ML estimates (not first-principles results)

a MgS1−xSex (x = 0.5625)/In0.8125Al0.1875As0.875Sb0.125 heterostructure, strained to InP (001) was studied in ML-HSE06+SOC (remark: this method failed a lab check), where its electron barrier from the first layer into the second equals -0.96 eV.
Si0.125Ge0.875/AlAs on AlAs(001) was studied in ML-HSE06+SOC (remark: this method failed a lab check), where its electron barrier from the first layer into the second equals -0.01 eV.
Within ML-HSE06+SOC, an InAs/In0.875Al0.125As0.125P0.875 heterostructure, strained to InP (001) (remark: this method failed a lab check) is found to have an electron barrier from the first layer into the second of 0.58 eV.
an InxAl1−xP (x = 0.25)/In0.5Al0.0625Ga0.4375P heterostructure, strained to GaAs (001) was studied in ML-HSE06+SOC (remark: this method failed a lab check), where its electron barrier from the first layer into the second equals 0.27 eV.
an InP1−xSbx (x = 0.375)/MgSe1−xTex (x = 0.6875) heterostructure, strained to GaSb (001) was studied in ML-HSE06+SOC (remark: this method failed a lab check), where its electron barrier from the first layer into the second equals 1.18 eV.
In0.375Al0.625As0.375Sb0.625/InP on Cd0.125Mg0.875Se(110) was studied in ML-HSE06+SOC (remark: this method failed a lab check), where its electron barrier from the first layer into the second equals -0.65 eV.
a GaSb/In0.6875Ga0.3125As0.375Sb0.625 heterostructure, strained to InAs (110) was studied in ML-HSE06+SOC (remark: this method failed a lab check), where its electron barrier from the first layer into the second equals -0.51 eV.
Within ML-HSE06+SOC, a GaP/In0.5Al0.1875Ga0.3125As0.8125P0.1875 heterostructure, strained to GaAs (001) (remark: this method failed a lab check) is found to have an electron barrier from the first layer into the second of -0.14 eV.
In0.5Ga0.5As0.625P0.375/In0.0625Al0.625Ga0.3125Sb on InAs(110) was studied in ML-HSE06+SOC (remark: this method failed a lab check), where its electron barrier from the first layer into the second equals 1.22 eV.
a ZnxCd1−xTe (x = 0.625)/Hg0.25Zn0.75S0.0625Se0.0625Te0.875 heterostructure, strained to Zn0.75Cd0.25Te (001) was studied in ML-HSE06+SOC (remark: this method failed a lab check), where its electron barrier from the first layer into the second equals -0.41 eV.
Within ML-HSE06+SOC, GaAs0.0625P0.9375/GaAs0.125P0.875 on GaAs(110) (remark: this method failed a lab check) is found to have an electron barrier from the first layer into the second of 0.02 eV.
Within ML-HSE06+SOC, a Si/Si0.5Ge0.375Sn0.125 heterostructure, strained to Si0.75Ge0.25 (001) (remark: this method failed a lab check) is found to have an electron barrier from the first layer into the second of 0.26 eV.
a GaAs1−xSbx (x = 0.375)/ZnxCd1−xTe (x = 0.75) heterostructure, strained to GaSb (001) was studied in ML-HSE06+SOC (remark: this method failed a lab check), where its electron barrier from the first layer into the second equals 0.99 eV.
an AlAs1−xSbx (x = 0.5625)/InxGa1−xAs (x = 0.625) heterostructure, strained to GaSb (001) was studied in ML-HSE06+SOC (remark: this method failed a lab check), where its electron barrier from the first layer into the second equals -1.06 eV.
an AlxGa1−xP (x = 0.25)/In0.0625Al0.125Ga0.8125As heterostructure, strained to GaP (001) was studied in ML-HSE06+SOC (remark: this method failed a lab check), where its electron barrier from the first layer into the second equals 0.01 eV.
an InP/AlxGa1−xSb (x = 0.5625) heterostructure, strained to InP (001) was studied in ML-HSE06+SOC (remark: this method failed a lab check), where its electron barrier from the first layer into the second equals 0.59 eV.